# Learned estimates of DFT results

Cr4Rb2O7 (space group P21/m), temperature: 300 by ML-r2SCAN+rVV10 → mean lattice thermal conductivity with one isotope of each element at 300 K by the Boltzmann equation in r2SCAN 13 W/(m K)
V4Li2O11 (space group C2/m), calculated at 300 K by ML-r2SCAN meta-GGA → isotopically pure lattice thermal conductivity 2.6 W/(m K)
Rb2As3 (space group Fmmm), temperature: 300 by ML-r2SCAN+rVV10 → mean lattice thermal conductivity with one isotope of each element at 300 K by the Boltzmann equation in r2SCAN 0.6 W/(m K)
GaNiNb (space group F-43m) by ML-r2SCAN meta-GGA → mean lattice thermal conductivity with one isotope of each element at 300 K by the Boltzmann equation in r2SCAN 29 W/(m K)
C18H16 (space group P21/c) by ML-r2SCAN meta-GGA → mean lattice thermal conductivity with one isotope of each element at 300 K by the Boltzmann equation in r2SCAN 1.9 W/(m K)
Pd4BaKSe8 (space group R-3m) by ML-r2SCAN meta-GGA → mean lattice thermal conductivity with one isotope of each element at 300 K by the Boltzmann equation in r2SCAN 1.1 W/(m K)
In2Cr4Ca3S12 (space group P41), calculated at 300 K by ML-r2SCAN+rVV10 → isotopically pure lattice thermal conductivity 2.7 W/(m K)
MnYGeO5 (space group P-1), calculated at 300 K by ML-r2SCAN meta-GGA → isotopically pure lattice thermal conductivity 4 W/(m K)
Tm3LaO6 (space group Pm) by ML-r2SCAN meta-GGA → mean lattice thermal conductivity with one isotope of each element at 300 K by the Boltzmann equation in r2SCAN 4 W/(m K)
ordered Sc0.75Ga0.25N (space group P-43m), calculated at 300 K by ML-r2SCAN meta-GGA → isotopically pure lattice thermal conductivity 43 W/(m K)
VAlCa2O5 (space group Ima2), calculated at 300 K by ML-r2SCAN+U → isotopically pure lattice thermal conductivity 5 W/(m K)
Pb3Ni3Ga6ZrO17 (space group Pm), calculated at 300 K by ML-r2SCAN+U → isotopically pure lattice thermal conductivity 2.0 W/(m K)
indium titanate (In2TiO5) (space group Pnma) by ML-r2SCAN meta-GGA → mean lattice thermal conductivity with one isotope of each element at 300 K by the Boltzmann equation in r2SCAN 5 W/(m K)
KBa2SbS5 (space group I4/mcm), at 300 K by ML-r2SCAN+rVV10 → isotopically pure lattice thermal conductivity 0.7 W/(m K)
C8H8ClCuN2 (space group P-1), calculated at 300 K by ML-r2SCAN+rVV10 → isotopically pure lattice thermal conductivity 1.5 W/(m K)
CuYSrSe2S (space group Cmcm), calculated at 300 K by ML-r2SCAN+rVV10 → isotopically pure lattice thermal conductivity 2.6 W/(m K)